According to ML-r2SCAN+rVV10 with HSE06 band edges, a substitutional As impurity at the S site in Ba₂P₂S₆ (space group No. 14) (remark: further charges may be stable) has a transition level above valence band (+1/0) of 1.23 eV. At the ML-DD-RSH-CAM level, a vacant Ge site in CaGe₂P₂ (space group No. 105) (remark: further charges may be stable) shows a transition level above valence band (+1/0) of 0.11 eV. According to ML-r2SCAN+rVV10 with HSE06 band edges, a substitutional In impurity at the Cd site in CdSe (space group No. 186) (remark: further charges may be stable) has a transition level above valence band (+1/0) of 1.56 eV. According to ML-r2SCAN with HSE06 band edges, a H interstitial in TlBr₃ (space group No. 176) (remark: further charges may be stable) has a transition level above valence band (+1/0) of 1.77 eV.